Surrogate-model predictions

ML-predicted r²SCAN+rVV10 predicts that cubic LuPd(110) on top of β-Ta2N(10-10) has a work per unit area to separate the interface into two free surfaces of 3 J m-2. ML-predicted r²SCAN+rVV10 predicts that cubic tetrairon nitride (110) on top of cubic aluminum phosphide (110) (remark: this method failed a lab check: work of separation) has a work per unit area to separate the interface into two free surfaces of 2.4 J m-2. ML-predicted r²SCAN+rVV10 gives I-42d ZnSnSb2(100) on Fm-3m PbSe(100) a work per unit area to separate the interface into two free surfaces of 0.3 J m-2. ML-predicted r²SCAN+rVV10 gives cubic lithium sulfide (111) on top of tetragonal silver aluminum selenide (101) a work per unit area to separate the interface into two free surfaces of 0.4 J m-2.